Estimates, from a fitted model

# ML-estimated direct bandgap [eV]; ML-estimated Debye temperature θ_D [K]; ML-estimated highest phonon frequency [cm⁻¹]
BePdS₃: 1.8, 292, 610
BaSmCuSe₃: 2.1, 218, 191
Ge₀.₈₃In₀.₁₇S: 1.9, 247, 347
Er₂O₉S₃: 6.0, 278, 1124
NiAl₂S₄: 1.8, 346, 517
SmYO₃: 6.0, 446, 615
Dy₂AlP₃: 1.4, 348, 396
Rb₂AgBi(IBr₂)₂: 2.4, 131, 175
Ir₀.₅₈Rh₀.₃₆Hf₀.₈Se₁.₂: 1.0, 233, 270
SrNdAgS3: 2.8, 264, 266
AsH₈N₄I: 4.1, 232, 3074
KInO₂: 4.4, 415, 485
Sr₃Ho₂As₄S₁₆: 2.7, 248, 446
AlP₀.₁₅As₀.₈₅: 2.3, 401, 420
SnS0.95Se0.05: 1.3, 222, 276
RhPCl: 1.9, 338, 475
Na₂HgSi₂: 1.0, 237, 427
SmIn2BiO6: 4.0, 370, 633
Ba2Cu2Hg2Se5: 1.3, 184, 215
ErSI (P4/nmm, tetragonal): 3.7, 165, 303
AgIn₀.₉Sn₀.₁O₂: 2.8, 293, 636
GeS₀.₅₆Se₀.₄₄: 1.4, 242, 300
CsLaO2: 4.4, 270, 398
CsInReO₄: 2.2, 240, 840